formula	space group	functional	clamped-ion permittivity ε∞ computed with the r2SCAN functional
As11Li3P5Sc	Pm-3n	ML-DFT (r2SCAN)	9.8